LiTi7NbSn7O24 (space group I4/m) | ML-DFT (r2SCAN) | effective longitudinal optical phonon frequency: 61 meV
BaGa4O7 (space group Pc) | ML-DFT (r2SCAN) | effective longitudinal optical phonon frequency: 38 meV
Ba7Cr2Se6F8 (space group C2/m) | ML-DFT (r2SCAN) | effective longitudinal optical phonon frequency: 26 meV
Sr2Al2O5 (space group Ima2) | ML-DFT (r2SCAN) | effective longitudinal optical phonon frequency: 65 meV